Estimates for ideal, clean interfaces

Crystal; Method; Remark; Result
BaNiO3 (11-20) covered by Ta (110); estimated r²SCAN+rVV10; this method failed a lab check: work of separation; work per unit area to separate the interface into two free surfaces 4.9 J/m²
P63/mmc Mo2GaC(0001) on Pm-3m Sc3InN(100); estimated r²SCAN+rVV10; -; work per unit area to separate the interface into two free surfaces 3.5 J/m²
Fddd Sc2Se3(001) on Fm-3m RbI(110); estimated r²SCAN+rVV10; -; work per unit area to separate the interface into two free surfaces 0.5 J/m²
LiPb (10-11) covered by Mo3Al2C (100); estimated r²SCAN+rVV10; -; work per unit area to separate the interface into two free surfaces 2.3 J/m²
I4/mcm Co2B(101) on Fm-3m TaN(100); estimated r²SCAN+rVV10; -; work per unit area to separate the interface into two free surfaces 3.4 J/m²
BaMg2P2 (0001) covered by BeSe (111)A; estimated r²SCAN+rVV10; -; work per unit area to separate the interface into two free surfaces 1 J/m²
Cu6Sn5 (001) covered by hexagonal NbN (10-10); estimated r²SCAN+rVV10; -; work per unit area to separate the interface into two free surfaces 1.5 J/m²
P-3m1 Sc2C(0001) on I4/mcm CoSn2(110); estimated r²SCAN+rVV10; -; work per unit area to separate the interface into two free surfaces 2.5 J/m²
K3P (10-10) covered by ZnO (0001)B; estimated r²SCAN+rVV10; -; work per unit area to separate the interface into two free surfaces 1.5 J/m²
P63/mmc MnSb(10-10) on I-42d AgInS2(110); estimated r²SCAN+rVV10; this method failed a lab check: work of separation; work per unit area to separate the interface into two free surfaces 1.2 J/m²
MoSi2 (001)–AgMg (110) interface; estimated r²SCAN+rVV10; this method has passed no lab check, and failed one on pairs that react; reversible work per unit area to separate the interface into two free surfaces 2.2 J/m²
Fd-3m LiZn(111) on Pnma SrTa2O6(101); estimated r²SCAN+rVV10; this method failed a lab check: work of separation; work per unit area to separate the interface into two free surfaces 1.4 J/m²